Surrogate-model predictions

ML-predicted r2SCAN+rVV10 predicts that cubic AuZn (111) with a cubic HfW₂ (100) overlayer has a work of separation of 4.05 J/m2.

ML-predicted r2SCAN+rVV10 gives orthorhombic ScAlN₂ (010) [wurtzite (10-10)] with a rhombohedral CsGeI₃ (11-20) overlayer a work of separation of 1.41 J/m2.